Estimates for ideal, clean interfaces

{"formula": "Pm-3n Nb3Te(110) on Pca21 ZrO2(100)", "xc": "estimated r2SCAN+rVV10", "remark": "this method failed a lab check: work of separation", "work of separation W_sep [J/m^2]": 2.32}
{"formula": "Ni (001)/Y2Si2O7 (110) interface", "xc": "estimated r2SCAN+rVV10", "remark": "this method failed a lab check: a work of adhesion's change between two substrates", "work of separation W_sep [J/m^2]": 1.36}
{"formula": "film of Rh (100) on LaRu2 (110)", "xc": "estimated r2SCAN+rVV10", "work of separation W_sep [J/m^2]": 4.66}
{"formula": "film of Ti5Si3 (10-10) on CsAu (110)", "xc": "estimated r2SCAN+rVV10", "remark": "this method failed a lab check: work of separation", "work of separation W_sep [J/m^2]": 1.51}
{"formula": "Sc (0001)/CoSi2 (111) interface", "xc": "estimated r2SCAN+rVV10", "remark": "this method has passed no lab check, and failed one on pairs that react", "work of separation W_sep [J/m^2]": 3.93}
{"formula": "film of V3Si (100) on LiZn (100)", "xc": "estimated r2SCAN+rVV10", "work of separation W_sep [J/m^2]": 2.46}
{"formula": "Nb(110) on Mo5Si3(101) (W5Si3 structure)", "xc": "estimated r2SCAN+rVV10", "remark": "this method has passed no lab check, and failed one on pairs that react", "work of separation W_sep [J/m^2]": 4.46}
{"formula": "film of Mo3Te4 (01-12) on LaPb3 (100)", "xc": "estimated r2SCAN+rVV10", "work of separation W_sep [J/m^2]": 1.01}
{"formula": "Pnnm PtO2(100) on P42/mnm SnO2(110)", "xc": "estimated r2SCAN+rVV10", "work of separation W_sep [J/m^2]": 1.57}
{"formula": "P4/mmm K2PdCl4(201) on P42/nmc ZrO2(100)", "xc": "estimated r2SCAN+rVV10", "work of separation W_sep [J/m^2]": 0.55}
{"formula": "film of HoRh (111) on Mo5Si3 (110)", "xc": "estimated r2SCAN+rVV10", "work of separation W_sep [J/m^2]": 3.91}
{"formula": "film of Ga (001) on cubic GaN (110)", "xc": "estimated r2SCAN+rVV10", "remark": "this method failed a lab check: work of separation", "work of separation W_sep [J/m^2]": 1.81}
{"formula": "film of NiAl (110) on KInTe2 (110)", "xc": "estimated r2SCAN+rVV10", "remark": "this method failed a lab check: work of separation", "work of separation W_sep [J/m^2]": 0.94}
{"formula": "P63/mmc Ta2GaC(0001) on P6/mmm ZrB2(0001)", "xc": "estimated r2SCAN+rVV10", "work of separation W_sep [J/m^2]": 7.81}
{"formula": "film of bcc W (111) on GaAs (111)B", "xc": "estimated r2SCAN+rVV10", "remark": "this method failed a lab check: work of separation", "work of separation W_sep [J/m^2]": 3.25}
{"formula": "film of La2Zr2O7 (110) on CrSi2 (10-10)", "xc": "estimated r2SCAN+rVV10", "work of separation W_sep [J/m^2]": 1.44}
{"formula": "film of HfSe2 (0001) on NaInS2 (10-11)", "xc": "estimated r2SCAN+rVV10", "work of separation W_sep [J/m^2]": 0.23}
{"formula": "Pm-3m ScPt(110) on P63/mcm Zr5Al3C(10-10)", "xc": "estimated r2SCAN+rVV10", "work of separation W_sep [J/m^2]": 3.21}
{"formula": "Ga (010)/SnO2 (101) interface", "xc": "estimated r2SCAN+rVV10", "remark": "this method failed a lab check: a work of adhesion's change between two substrates", "work of separation W_sep [J/m^2]": 2.03}
{"formula": "Pbcn MgNb2O6(010) on I-42m NiSi3P4(102)", "xc": "estimated r2SCAN+rVV10", "work of separation W_sep [J/m^2]": 1.06}
{"formula": "Fm-3m HfO2(111) on Cmc21 Ag2GeS3(100)", "xc": "estimated r2SCAN+rVV10", "work of separation W_sep [J/m^2]": 0.37}
{"formula": "film of Ca (100) on Ni3Se2 (10-11)", "xc": "estimated r2SCAN+rVV10", "work of separation W_sep [J/m^2]": 1.95}
{"formula": "film of Zn (0001) on Ru (0001)", "xc": "estimated r2SCAN+rVV10", "work of separation W_sep [J/m^2]": 3.98}
{"formula": "film of MgSe2 (110) on cubic C (111)", "xc": "estimated r2SCAN+rVV10", "work of separation W_sep [J/m^2]": 2.11}